# Neural-network predictions (not calculations)

With ML-DFT-r2SCAN, we obtain for Tl3ScPu2Te6 (C2/m) an isotope-pure κ_ph at room temperature, averaged over directions (BTE, r2SCAN) of 0.75 W/m-K.